# Neural-network predictions for possibly hypothetical materials

| Compound | Space group | Case | Functional | Remark | Result |
|---|---|---|---|---|---|
| amorphous W0.85Zn0.15O2.7 | - | - | ML-r2SCAN+rVV10 | a learned potential made the glass | ΔEf -2.20 eV per atom |
| P42/mnm CoGa3(001) on P63/mmc Zr(0001) | - | - | ML-r2SCAN+rVV10 | this method failed a lab check | interfacial work of separation 3.74 J m-2 |
| MoS2(0001) (P63/mmc) on top of CsPbBr3(010) (Pnma) | - | - | ML-r2SCAN+rVV10 with HSE06 band edges | - | valence band offset of the film with respect to the substrate -0.13 eV |
| SrVO3/Ge(111) metal-semiconductor junction | - | - | ML-r2SCAN with HSE06 band edges | this method failed a lab check | electron injection barrier 0.41 eV |
| CuAuAl2Se4 | I-42m | - | ML-r2SCAN | - | E_form -0.63 eV per atom |
| P-3m1 Sb2Te(0001) on C2/c MgGeO3(110) | - | - | ML-r2SCAN+rVV10 with HSE06 band edges | this method failed a lab check | electron injection barrier 0.90 eV |
| MgSiO3 | C2/m | - | ML-HSE06 | - | estimated energy gap 6.55 eV |
| CaY2Ta2S9 | Cmc21 | (100) surface | an ML model of the study of adsorption in HSE06+D4 (starting from r2SCAN's structures) | - | HSE06+D4 adsorption energy of hydrogen 0.29 eV |